Machine-learning estimates, not calculations

At the ML-predicted r2SCAN+rVV10 level, the Sn (100)/IrSi (011) interface (remark: this method has passed no lab check, and failed one on pairs that react) shows a work of separation of 1.8 J/m². According to ML-predicted r2SCAN+rVV10, the ZrSi2-type HfGe2 (010)/orthorhombic SrRuO3 (010) interface has a work of separation of 4.4 J/m². At the ML-predicted r2SCAN+rVV10 level, the bcc Ta (110)/cubic Si (111) interface (remark: this method failed a lab check: work of separation) shows a work of separation of 4 J/m². According to ML-predicted r2SCAN+rVV10, the hexagonal WB2 (10-12)/body-centered tetragonal In (101) interface has a work of separation of 2.2 J/m².